Surrogate-model predictions

- film of Ir$_{2}$Si(001) on FeSn(20$\bar{2}$1): ML-predicted r²SCAN+rVV10 work of separation per unit area 2.7 J/m2
- Fm-3m RbI(100) on Pm-3m CsAu(100): ML-predicted r²SCAN+rVV10 work of separation per unit area 0.24 J/m2